Machine-learning estimates, not calculations

[ML-estimated hybrid DFT (HSE06)] alpha-quartz GeO2 (P3121), Sb on Ge's site next to Sc on Ge's site: binding energy (positive if they attract) (between neutral defects) = 3.96 eV
[surrogate hybrid DFT (HSE06)] fluorite calcium fluoride, Zr–O complex (Zr_Ca–O_F): binding energy (positive if they attract) (Fermi level at mid-gap) = 2.09 eV
[ML-predicted hybrid DFT (HSE06)] ferroelectric orthorhombic hafnium oxide, W–Mg complex (W_Hf–Mg_Hf): binding energy (positive if they attract) (Mg_Hf(-2) + W_Hf(-3) → Mg_Hf–W_Hf(-5)) = -0.73 eV
[ML-estimated hybrid DFT (HSE06)] zinc blende gallium arsenide, K–Cl complex (K_i–Cl_As): binding energy (positive if they attract) (between neutral defects) = 0.32 eV